Machine-learning estimates, not calculations

Cu3Sn(100)/hexagonal GaN(0001)B interface by estimated r2SCAN+rVV10 (remark: this method failed a lab check: work of separation) -> work of separation 2.2 J/m²
TaC(100)/BaHI(001) interface by estimated r2SCAN+rVV10 (remark: this method failed a lab check: work of separation) -> work of separation 0.38 J/m²
C2 Ni5Ge3(100) on Pm-3m LaMg(110) by estimated r2SCAN+rVV10 -> work of separation 3.09 J/m²
Pb(001)/zabuyelite-type Li2CO3(001) interface by estimated r2SCAN+rVV10 (remark: this method failed a lab check: a work of adhesion's change between two substrates) -> work of separation 0.34 J/m²
PbI2(0001) [4H polytype]/Bi2Te3(0001) interface by estimated r2SCAN+rVV10 -> work of separation 0.23 J/m²
Pm-3m YPd3(100) on F-43m LiZnP(110) by estimated r2SCAN+rVV10 (remark: this method failed a lab check: work of separation) -> work of separation 2.24 J/m²
PbF2(110)/ZnTe(100) interface by estimated r2SCAN+rVV10 -> work of separation 0.61 J/m²
NaInSe2(01-12)/Mg2GeO4(110) interface by estimated r2SCAN+rVV10 -> work of separation 0.79 J/m²
Ni3C(01-12)/NbGa3(101) interface by estimated r2SCAN+rVV10 -> work of separation 4.07 J/m²
PtSn(10-10)/YGa2(11-20) interface by estimated r2SCAN+rVV10 -> work of separation 1.71 J/m²
CuAl2(110)/HoTe(100) interface by estimated r2SCAN+rVV10 -> work of separation 1.4 J/m²
LiPb(11-20)/YNiSb(110) interface by estimated r2SCAN+rVV10 (remark: this method failed a lab check: work of separation) -> work of separation 1.45 J/m²
ZrRu(111)/PtTe(0001) interface by estimated r2SCAN+rVV10 -> work of separation 2.45 J/m²
CuAlS2(110)/LiCl(100) interface by estimated r2SCAN+rVV10 -> work of separation 0.42 J/m²
CoGa(111)/RuO2(101) interface by estimated r2SCAN+rVV10 -> work of separation 2.82 J/m²
Zr5Si3(0001)/Sr2PdO3(001) interface by estimated r2SCAN+rVV10 (remark: this method failed a lab check: work of separation) -> work of separation 1.92 J/m²
Fd-3m LaPt2(111) on P6222 NbGe2(0001) by estimated r2SCAN+rVV10 -> work of separation 2.83 J/m²
Cd(0001)/TiAlN2(001) [rock salt (100)] interface by estimated r2SCAN+rVV10 -> work of separation 1.21 J/m²
Pm-3m YZn(111) on Ibam SiSe2(010) by estimated r2SCAN+rVV10 (remark: this method failed a lab check: work of separation) -> work of separation 1.96 J/m²
SrF2(110)/rhombohedral CuAlO2(11-20) interface by estimated r2SCAN+rVV10 -> work of separation 0.96 J/m²
Hf2Ge(112)/LuMg(110) interface by estimated r2SCAN+rVV10 -> work of separation 2.76 J/m²
Pd(111)/LiBr(100) interface by estimated r2SCAN+rVV10 (remark: this method failed a lab check: work of separation) -> work of separation 0.67 J/m²
YGa2(10-11)/CaTiO3(010) interface by estimated r2SCAN+rVV10 (remark: this method failed a lab check: work of separation) -> work of separation 1.44 J/m²
P4/nmm BaZrN2(001) on Fd-3m MgRh2O4(100) by estimated r2SCAN+rVV10 -> work of separation 2.72 J/m²
LuMg(110)/BaBiO3(111) interface by estimated r2SCAN+rVV10 (remark: this method failed a lab check: work of separation) -> work of separation 5.1 J/m²
Ti3O(0001)/TaAs2(10-1) interface by estimated r2SCAN+rVV10 -> work of separation 3.3 J/m²
Sc2S3(001)/La2Hf2O7(110) interface by estimated r2SCAN+rVV10 -> work of separation 0.91 J/m²
PdGa(110)/In(101) interface by estimated r2SCAN+rVV10 -> work of separation 2.17 J/m²
TiAl(110)/InN(10-10) interface by estimated r2SCAN+rVV10 (remark: this method failed a lab check: work of separation) -> work of separation 2.58 J/m²
Pm-3n V3Si(110) on P21/m MoTe2(001) by estimated r2SCAN+rVV10 -> work of separation 2.2 J/m²
ThNiSn(110)/CaO(100) interface by estimated r2SCAN+rVV10 -> work of separation 1.08 J/m²
Mg4Ta2O9(0001)/WSe2(0001) interface by estimated r2SCAN+rVV10 -> work of separation 0.46 J/m²